ML-r²SCAN with HSE06 band edges gives ZrB₁₂ on InP(001) (remark: this method failed a lab check) a Schottky barrier to the valence band of 1.21 eV.
ML-r²SCAN+rVV10 shifted to the HSE06 gap gives C18H20MnBr4O6Se2 in P-1 a direct absorption edge (α = 1 μm⁻¹) of 3.13 eV.